ML-DFT-r2SCAN predicts that a neutral O vacancy defect (Vac_O) in Ti3PtO8 [P2/m] (μ_O at the O-rich limit) has a formation energy of 2.43 eV. ML-r2SCAN+rVV10 gives a neutral Ag vacancy defect (Vac_Ag) in AgIn3Se5 [Pm] (μ_Ag at the Ag-rich limit) a formation energy of 0.50 eV. ML-DFT-r2SCAN predicts that a neutral As vacancy defect (Vac_As) in ordered MgGeAs1.5P0.5 [P1] (μ_As at the As-rich limit) has a formation energy of 2.44 eV. ML-DFT-r2SCAN gives a neutral In vacancy in In5PtZn2 [Pbam] (In-rich) a formation energy of 0.30 eV. ML-DFT-r2SCAN gives a neutral Mg vacancy defect (Vac_Mg) in Mg5Zn4Ge [P4/mmm] (μ_Mg at the Mg-rich limit) a formation energy of 0.37 eV. ML-DFT-r2SCAN gives a neutral O vacancy in SrZn2MoO6 [R3] (O-rich) a formation energy of 4.02 eV. ML-DFT-r2SCAN predicts that a neutral O vacancy defect (Vac_O) in Na2Ba2O [P6_3/mmc] (μ_O at the O-rich limit) has a formation energy of 5.80 eV. ML-DFT-r2SCAN gives a neutral C vacancy defect (Vac_C) in La2YC [P-3m1] (μ_C at the C-rich limit) a formation energy of 0.95 eV.